Cs6Rb4Cu15F40 (C2/m) | ML-r2SCAN and HSE06 | ε∞: 2.31
CuMgNiF6 (P-31c) | ML-DFT-HSE06 | ε∞: 2.29
TiAlZnGaN4 (P2_12_12_1) | ML-r2SCANh | ε∞: 5.56
RaLiB3H11N2 (P-1) | ML-DFT-HSE06 | ε∞: 2.58
K5Sr2Co8Si2O19 (C2) | ML-DFT-HSE06 | ε∞: 3.41
RbYMn2N4O6 (Pbcm) | ML-DFT-r2SCAN | r2SCAN electronic dielectric constant: 3.58
Mg3ZnO8 (C222_1) | ML-DFT-r2SCAN | r2SCAN electronic dielectric constant: 3.19
GeTe (Pnma) | ML-HSE06, on the structure from r2SCAN+D4 | optical dielectric constant ε∞ calculated with HSE06: 16.7
FeTi(BO3)2 (P2/c) | ML-r2SCAN+U and HSE06 | ε∞: 4.08
Cs2K3Rb5O5 (P4/m) | ML-DFT-HSE06 | ε∞: 3.07
K2BaCd2HgSb2P4 (P-1) | ML-DFT-r2SCAN | r2SCAN electronic dielectric constant: 9.7
Hg2Cd2CaSe5 (I-4m2) | ML-r2SCAN and r2SCAN+rVV10 | ε∞: 7.44
tin thiohypodiphosphate (P-1) | ML-DFT-HSE06 | ε∞: 6.80
In7GeCAs7S32 (P1) | ML-r2SCAN and r2SCAN+rVV10 | ε∞: 5.90
Li2UO4 (Cmcm) | ML-r2SCANh | ε∞: 3.84
Na5P3O10 (C2/c) | ML-DFT-HSE06 | ε∞: 2.20